Surrogate-model predictions

At the ML-predicted r2SCAN+rVV10 level, a film of TaO₂ (110) on Ca (100) shows a work per unit area to separate the interface into two free surfaces of 2.1 J/m2.
At the ML-predicted r2SCAN+rVV10 level, Pnma LaFeO3(100) on P-4m2 Si3Ge(110) [diamond structure (100)] shows a work per unit area to separate the interface into two free surfaces of 1.7 J/m2.
According to ML-predicted r2SCAN+rVV10, a film of Ag₃AsS₃ (112̄0) on LiI (100) has a work per unit area to separate the interface into two free surfaces of 0.3 J/m2.
According to ML-predicted r2SCAN+rVV10, a film of CoGa (110) on LaPt₂ (110) has a work per unit area to separate the interface into two free surfaces of 3 J/m2.